{"compound": "PbTiO3/KNbO3 heterojunction, (001) orientation, at the in-plane lattice constant of KNb0.5Sb0.5O3", "method": "an ML model of a dielectric-dependent hybrid + spin-orbit coupling", "remark": "this method failed a lab check", "conduction band offset of KNbO3 with respect to PbTiO3 [eV]": -0.47}
{"compound": "Mg3SiPN5", "space_group": "Pna21", "method": "ML-r2SCAN+rVV10", "shear elastic modulus [GPa]": 97}
{"compound": "C3H4BN2Cl3", "space_group": "P-1", "system": "O on Cl's site", "method": "ML-DFT-HSE06", "remark": "further charges may be stable", "charge-state transition level (+1/0) referenced to the VBM [eV]": 0.74}
{"compound": "Rh3Si", "space_group": "C2/m", "method": "ML-DFT-r2SCAN", "enthalpy of formation [eV atom⁻¹]": -0.51}
{"compound": "SiTeO5", "space_group": "P21/c", "method": "ML-r2SCAN+rVV10", "effective mass of holes [m₀]": 5.0}
{"compound": "K2RhTe3O12", "space_group": "R-3m", "method": "ML-DFT-HSE06", "predicted energy band gap [eV]": 1.74}
{"compound": "EuIrAl4Si2", "space_group": "P4/mmm", "system": "(102) surface", "method": "ML-DFT-r2SCAN", "surface energy [J m-2]": 1.15}
{"compound": "ErCu2Au", "space_group": "Fm-3m", "system": "(110) surface", "method": "ML-RPBE", "E_ads(O) from RPBE [eV]": -1.59}
{"compound": "Lu5Si3/6H-SiC (000-1) Schottky junction", "method": "ML-r2SCAN with HSE06 band edges", "remark": "this method failed a lab check", "n-SBH [eV]": 1.06}
{"compound": "In0.6875Ga0.3125As0.5625P0.4375/ZnMgSe (Zn fraction 0.1875) heterojunction, (001) orientation, at the in-plane lattice constant of InP", "method": "ML-HSE06 + spin-orbit coupling", "remark": "this method failed a lab check", "conduction band offset of Zn0.1875Mg0.8125Se with respect to In0.6875Ga0.3125As0.5625P0.4375 [eV]": 0.85}
{"compound": "Sr2Ge3S8", "space_group": "R-3m", "method": "ML-r2SCAN and r2SCAN+rVV10", "optical dielectric constant": 5.94}
{"compound": "CaGeO3", "space_group": "I41/a", "system": "N on O's site", "method": "ML-DFT-HSE06", "remark": "further charges may be stable", "charge-state transition level (0/-1) referenced to the VBM [eV]": 2.29}
{"compound": "TiRuRhZn", "space_group": "P4mm", "method": "ML-DFT-r2SCAN", "predicted energy band gap [eV]": 0.00}
{"compound": "amorphous Ge8Te72Se20", "method": "ML-r2SCAN+rVV10", "remark": "a learned potential made the glass", "gravimetric density [g/cc]": 5.38}
{"compound": "a-ZnO-In2O3-SiO2-Ga2O3 (molar ratio 53.2:24.1:20.3:2.5)", "method": "ML-DFT-r2SCAN", "remark": "a learned potential made the glass", "DC dielectric constant": 12.6}
{"compound": "NaHg2GaTe4", "space_group": "I-42m", "method": "ML-r2SCAN+rVV10", "shear elastic modulus [GPa]": 9.7}
{"compound": "CaW2O6", "space_group": "P1", "system": "at 300 K", "method": "ML-r2SCAN+U", "lattice thermal conductivity κ_pure of isotopically pure material [W/(m K)]": 8.0}
{"compound": "NaBe4As3", "space_group": "P4/mmm", "method": "ML-DFT-r2SCAN", "predicted energy band gap [eV]": 0.91}
{"compound": "Hg2CdSe2S", "space_group": "Imm2", "method": "ML-DFT-HSE06", "predicted energy band gap [eV]": 0.48}
{"compound": "Na2AlRu4P4", "space_group": "I4/mmm", "method": "ML-DFT-r2SCAN", "enthalpy of formation [eV atom⁻¹]": -0.68}
{"compound": "rhombohedral CdCN2 (11-20)/monoclinic AsS2 (100) stack", "method": "ML-r2SCAN+rVV10", "remark": "this method failed a lab check", "work per unit area to separate the interface into two free surfaces [J m-2]": 0.44}
{"compound": "a-SiO2-B2O3-Al2O3 (molar ratio 77.3:16:6.7)", "method": "ML-r2SCAN+rVV10", "remark": "a learned potential made the glass", "energy of formation ΔE_f [eV atom⁻¹]": -2.87}
{"compound": "Mg4ZrSe2As", "space_group": "Imma", "method": "ML-DFT-r2SCAN", "plasma frequency ω_p [eV]": 2.68}
{"compound": "orthorhombic Sn2S3 (001)/cubic Mg3NF3 (100)", "method": "ML-r2SCAN+rVV10 with HSE06 band edges", "valence band offset of Sn2S3 with respect to Mg3NF3 [eV]": 1.34}
{"compound": "MgGa2S4", "space_group": "Fd-3m", "method": "ML-DFT-r2SCAN", "electronic contribution to the dielectric constant from r2SCAN": 6.16}
{"compound": "ScRh on AlN(10-10)", "method": "ML-r2SCAN with HSE06 band edges", "remark": "this method failed a lab check", "n-SBH [eV]": 2.48}
{"compound": "BiSb4Te2", "space_group": "C2/m", "method": "ML-PBEsol + spin-orbit coupling", "bulk resistivity at room temperature [μΩ cm]": 51}
{"compound": "Li7Mn7CrMo7O28F10", "space_group": "C2/c", "system": "at T = 300 K", "method": "ML-DFT-r2SCAN", "lattice thermal conductivity κ_pure of isotopically pure material [W/(m K)]": 2.59}
{"compound": "amorphous Si56N30H5C9 at 2.131 g/cm³", "method": "ML-r2SCAN+rVV10", "remark": "a learned potential made the glass", "energy of formation ΔE_f [eV atom⁻¹]": -0.31}
{"compound": "Ir2VO7", "space_group": "Pna21", "system": "(101) surface", "method": "ML-DFT-r2SCAN", "surface energy [J m-2]": 1.20}
{"compound": "SrZn4Ge", "space_group": "R-3m", "system": "(10-17) surface", "method": "ML-DFT-r2SCAN", "vacuum work function [eV]": 3.48}
{"compound": "a-Si0.39Zr0.27Ta0.19Hf0.15O1.18N0.61", "method": "ML-r2SCAN with HSE06's shift", "remark": "a learned potential made the glass; this method failed a lab check", "predicted Tauc optical gap [eV]": 3.66}